Learned estimates of DFT results.

ML-r2SCAN+rVV10 gives Fm-3m HoTe(100) on I4/mmm Ba4As2O(001) (remark: this method failed a lab check) a work of separation W_sep of 0.63 J/m2.
ML-r2SCAN+rVV10 predicts that body-centered cubic W(110) with a Ta(111) overlayer (remark: this method failed a lab check) has a work of separation W_sep of 4.92 J/m2.
ML-r2SCAN+rVV10 predicts that cubic C(100) with a Sr2In2O5(100) overlayer (remark: this method failed a lab check) has a work of separation W_sep of 3.05 J/m2.
ML-r2SCAN+rVV10 predicts that AlInAs2(100) [zincblende (110)] with a TiW(100) [bcc (100)] overlayer (remark: this method failed a lab check) has a work of separation W_sep of 2.59 J/m2.
ML-r2SCAN+rVV10 gives Fm-3m Al(111) on Ia-3 Gd2O3(110) (remark: this method failed a lab check) a work of separation W_sep of 1.23 J/m2.
ML-r2SCAN+rVV10 predicts that Te(10-10) with an YZn(111) overlayer (remark: this method failed a lab check) has a work of separation W_sep of 3.22 J/m2.
ML-r2SCAN+rVV10 gives CaS(100) with a WN(10-10) overlayer (remark: this method failed a lab check) a work of separation W_sep of 0.55 J/m2.
ML-r2SCAN+rVV10 gives Pa-3 MgTe2(100) on R-3c InF3(11-20), fit 3 (remark: this method failed a lab check) a work of separation W_sep of 1.20 J/m2.
ML-r2SCAN+rVV10 predicts that SiO2(101) [I-42d] with a WO3(001) overlayer (remark: this method failed a lab check) has a work of separation W_sep of 1.73 J/m2.
ML-r2SCAN+rVV10 predicts that As2S3(010) with an IrO2(110) overlayer (remark: this method failed a lab check) has a work of separation W_sep of 1.10 J/m2.
ML-r2SCAN+rVV10 gives P63/mmc Li3As(0001) on Amm2 La4O4Se3(100) (remark: this method failed a lab check) a work of separation W_sep of 0.91 J/m2.
ML-r2SCAN+rVV10 gives NdRhO3(001) with a Mg(0001) overlayer (remark: this method failed a lab check) a work of separation W_sep of 3.07 J/m2.